Neural-network predictions

- tetragonal RhV15Mn3Ta5 [P4/mmm]: ML-r2SCAN meta-GGA estimated E_g^SOC 0.00 eV
- orthorhombic BiBO4 [Cmmm]: ML-r2SCAN meta-GGA estimated spin-orbit-corrected direct band-gap energy 0.44 eV
- orthorhombic Cu2Co2Y3Ge5 [Pca21]: ML-r2SCAN meta-GGA L* 74.7
- orthorhombic WNbZrN5 [Cmc21]: ML-r²SCAN shifted to the HSE06 gap real refractive index (589 nm) 3.35